Rough figures, taken from calculations and perturbed at random.

In the case of an interstitial fluorine atom at the interface of In₀.₅Ga₀.₅P grown on (001)-oriented GaAs (impurity sheet density 1.56×10¹⁴ cm⁻²), the E_rel of an interstitial in the GaAs interior vs. the main interface site from approximate HSE06 hybrid DFT is about 0.25 eV.
Q: What is the approximate r2SCAN meta-GGA relative energy E_rel at the silicon site in the 1st atomic plane of Si₀.₇₅Ge₀.₂₅ (main interface site taken as zero) for Tl substituting for Ge or Si at the Si/Si₀.₇₅Ge₀.₂₅(001) interface (impurity sheet density 1.66×10¹⁴ cm⁻²) (remark: the alloy is an ordered stand-in)? A: about 0.0 eV.
Here the E(Ga site, 2nd In₀.₅Ga₀.₅P atomic layer) − E(main interface site) for magnesium incorporated on aluminum, gallium or indium sites at the interface between In₀.₅Al₀.₅P and the In₀.₅Ga₀.₅P(001) substrate (impurity sheet density 1.55×10¹⁴ cm⁻²) is given by approximate r2SCAN meta-GGA as about 0.0 eV.
The approximate r2SCAN meta-GGA value of the dopant energy on the Si lattice site in the second Si atomic layer from the interface, relative to the primary interface site for an interfacial P_Ge or P_Si defect in the Ge/Si(110) heterostructure (impurity sheet density 1.59×10¹⁴ cm⁻²) is 0.08 eV.
Going by approximate r2SCAN meta-GGA, the ΔE vs. main interface site (Si site, atomic layer 1 of Si) for the Si₀.₅Ge₀.₅/Si(111) heterojunction with Te on an interfacial Ge or Si site (impurity sheet density 1.95×10¹⁴ cm⁻²) (remark: the alloy is an ordered stand-in) should be about 0.06 eV.
